Estimates for ideal, clean interfaces

Ta2Si (101) (I4/mcm) deposited on Th2N2Te (102) (I4/mmm); ML-r²SCAN+rVV10 (remark: this method failed a lab check: work of separation); ideal work of separation 1.7 J/m²
Im-3m W(100) on I-43d Cu15Si4(100); ML-r²SCAN+rVV10; ideal work of separation 4.5 J/m²
Ir(001) on B2O3(01−11) (trigonal boria structure); ML-r²SCAN+rVV10 (remark: this method failed a lab check: a work of adhesion's change between two substrates); ideal work of separation 0.5 J/m²
Ir3Ge7 (100) (Im-3m) deposited on CuAu (001) (P4/mmm); ML-r²SCAN+rVV10; ideal work of separation 3 J/m²
Ir3Si4 (100) (Pnma) deposited on TmAu (100) (Pm-3m); ML-r²SCAN+rVV10; ideal work of separation 3.7 J/m²
R-3m Y2C(0001) on R-3m PdCoO2(01-12); ML-r²SCAN+rVV10; ideal work of separation 4 J/m²
Ru (0001) (P63/mmc) deposited on InSe (0001) (P63/mmc); ML-r²SCAN+rVV10 (remark: this method failed a lab check: work of separation); ideal work of separation 1.2 J/m²
Fm-3m CoSi2(110) on Pm-3m LaZn(110); ML-r²SCAN+rVV10; ideal work of separation 3.4 J/m²
ZrN (100) (Fm-3m) deposited on La2O2Te (101) (I4/mmm); ML-r²SCAN+rVV10 (remark: this method failed a lab check: work of separation); ideal work of separation 0.8 J/m²
B13C2 (0001) (R-3m) deposited on SnO2 (101) (P42/mnm); ML-r²SCAN+rVV10 (remark: this method failed a lab check: work of separation); ideal work of separation 4.5 J/m²
I4/mmm SrGa4(101) on P63/mmc Sm(0001); ML-r²SCAN+rVV10; ideal work of separation 2.2 J/m²
MgO (100) (Fm-3m) deposited on MnO2 (100) (P42/mnm); ML-r²SCAN+rVV10; ideal work of separation 1.1 J/m²
BaTiO3 (010) (Amm2) deposited on GaP (110) (F-43m); ML-r²SCAN+rVV10; ideal work of separation 1.3 J/m²
CaGeN2 (001) (I-42d) deposited on Bi2GeO5 (100) (Cmc21); ML-r²SCAN+rVV10; ideal work of separation 2.8 J/m²
Pm-3m Ti3AlC(111) on C2/m CuAl(001); ML-r²SCAN+rVV10; ideal work of separation 3.3 J/m²
P42/mcm AgTaF6(001) on Fm-3m NaI(100); ML-r²SCAN+rVV10; ideal work of separation 0.6 J/m²
interface between Ce (111) and B-terminated TaB2 (0001) (aluminium diboride type); ML-r²SCAN+rVV10 (remark: this method has passed no lab check, and failed one on pairs that react); ideal work of separation 4.8 J/m²
Pnnm CrB4(001) on Pm-3m TbZn(110); ML-r²SCAN+rVV10; ideal work of separation 3.3 J/m²
F-43m CdS(110) on I4/mmm Na2HgO2(001); ML-r²SCAN+rVV10; ideal work of separation 0.3 J/m²
ScPdSb (110) (F-43m) deposited on RuSb2 (110) (Pnnm); ML-r²SCAN+rVV10; ideal work of separation 1.6 J/m²
AlN (10-10) (P63mc) deposited on Ba4As2O (101) (I4/mmm); ML-r²SCAN+rVV10; ideal work of separation 1.4 J/m²
P4/mmm CoPt(101) on Pm-3m Sc3InN(100); ML-r²SCAN+rVV10; ideal work of separation 3.6 J/m²
I4/m Nb5Se4(100) on P63/mmc MnBi(10-10); ML-r²SCAN+rVV10; ideal work of separation 0.8 J/m²
LiC (101) (Immm) deposited on TaON (111) (P21/c); ML-r²SCAN+rVV10; ideal work of separation 0.6 J/m²
C (0001) (P63/mmc) deposited on AgGaTe2 (101) (I-42d); ML-r²SCAN+rVV10 (remark: this method failed a lab check: work of separation); ideal work of separation 0.2 J/m²
F-43m CuCl(110) on I-4 Cu2ZnSnS4(100); ML-r²SCAN+rVV10; ideal work of separation 0.7 J/m²
W5Si3 (100) (I4/mcm) deposited on TaO2 (100) (P42/mnm); ML-r²SCAN+rVV10; ideal work of separation 1.6 J/m²
Nb3Si2 (110) (P4/mbm) deposited on Pd2Si (10-10) (P-62m); ML-r²SCAN+rVV10; ideal work of separation 4 J/m²
Bi4O7 (010) (P-1) deposited on TlInS2 (0001) (P63/mmc); ML-r²SCAN+rVV10; ideal work of separation 1 J/m²
Cr2AlC (0001) (P63/mmc) deposited on Ni3S2 (10-11) (R32); ML-r²SCAN+rVV10; ideal work of separation 3.4 J/m²
Co (0001) (P63/mmc) deposited on PtCoO2 (11-20) (R-3m); ML-r²SCAN+rVV10; ideal work of separation 3.1 J/m²
TaN (10-11) (P-62m) deposited on TaON (100) (P21/c); ML-r²SCAN+rVV10 (remark: this method failed a lab check: work of separation); ideal work of separation 2.6 J/m²